Throughout this document, values are a machine-learned model's estimates of what the named functional would produce, not calculations or measurements. Some random noise has been added.

For the pair binding energy (positive = bound) for neutral defects of the (Sn_{Ge} + Cu_{Ge}) complex in diamond-cubic germanium (Fd-3m), estimated DFT-HSE06 yields about 0.07 eV.
System: the antimony-sulfur pair (Sb_Si–S_Si) in zinc blende SiGe (ordered alloy); functional: estimated DFT-HSE06; binding energy (positive if they attract) (between neutral defects): 0.3 eV.
Estimated DFT-HSE06 predicts the complex binding energy (isolated defects minus complex) for neutral pair from neutral constituents for the Mg_Si-Mo_i associate in diamond cubic Si (Fd-3m, #227) to be 2.0 eV.
In estimated DFT-HSE06, the attachment energy (one extra neutral interstitial joining a neutral cluster, positive if bound) associated with the Nb interstitial trapped by a monovacancy with three Be substituted in its first shell in diamond cubic Si is 2.2 eV.
In the estimated DFT-HSE06 description of Cᵢ–Ru_Ge in zinc blende SiGe (compositionally ordered alloy), the complex binding energy (neutral pair from neutral constituents, energy cost of separating the pair) is 1.31 eV.
In estimated DFT-HSE06, the incremental interstitial binding energy associated with an extra Nb atom between lattice sites held at the dopant-decorated vacancy B3V in diamond cubic Si (Fd-3m) (remark: all defects neutral) is 4.2 eV.
Note that the estimated DFT-HSE06 interstitial trapping energy for the Mo_i defect trapped by a cluster of two As substituted next to a vacancy in diamond-cubic Ge (#227) (remark: all defects neutral) is 3.00 eV.
Result for substitutional As on the Ge site next to substitutional Li on the Si site (As_Ge–Li_Si) in zinc blende SiGe (F4̄3m, alloy with ordered site occupancy), estimated DFT-HSE06 level, binding energy (positive if they attract) (between neutral defects): about 1.9 eV.
